Estimates, from a fitted model

# ML-estimated volume modulus [GPa]
LaHfSb3WO13 is 102
Ce2.4Nd0.6InO0.87 is 68
SrLa2Al2O7 is 160
ErTaSe4 is 46.2
KAs2Ru2 is 44.1
Ba3Zn0.08Mg1.92Sb4 is 34.8
Ge0.88Fe0.12O is 54
CaMg3Ti4O12 is 184
BaY2Ni0.5Cu0.5O5 is 132
Cs0.92Cu0.08Br is 14.1
Se5Ru3 is 145
Mn2AlC is 137
CaH4Te2O9 is 61
CaSi4O9 (P3, trigonal) is 130
Ni0.96Mg0.04O is 191
Sn2Mo is 117